These calculated values have been blurred a little, so none is exact.

Question: For C substituting for Ge or Si at the Si0.5Ge0.5/Si(110) heterointerface (1.19 × 10¹⁴ atoms per square centimeter) (remark: the alloy is an ordered stand-in), what is the segregation energy from bulk Si0.5Ge0.5 in approximate HSE06? Answer: -0.17 eV.
Entry for a Ca–Si defect pair (Ca_Al–Si_Al) in sapphire (aluminium oxide): approximate r²SCAN metastable double acceptor level (−1/−2) above Ev = 6.3 eV.
In approximate PBE0, the triple acceptor level (−2/−3) above Ev associated with N on O's site next to a vacancy of Mg in MgO (Fm-3m) (remark: N_O–v_Mg can rearrange into a lower defect) is about 5.17 eV.
[approximate HSE06] The binding energy of the complex for Sn_Ga^{+1} + F_i^{0} → (Sn_Ga–F_i)^{+1} (isolated defects minus complex) for a Sn–F defect pair (Sn_Ga–F_i) in InGaZnO4 (indium gallium zinc oxide) (P2/m, #10, ordered alloy phase) (remark: F_i can rearrange into a lower defect) is about 1.15 eV.
Here the lowest site segregation energy ΔE_seg for Se in the Ti matrix (T = 900 K) is given by approximate r²SCAN as about -1.1 eV.
Result for In substituting for Ge or Si at the Si0.75Ge0.25/Si(001) heterointerface (1.69 × 10¹⁴ atoms per square centimeter) (remark: the alloy is an ordered stand-in), approximate HSE06 level, segregation energy from bulk Si0.75Ge0.25: 0.0 eV.
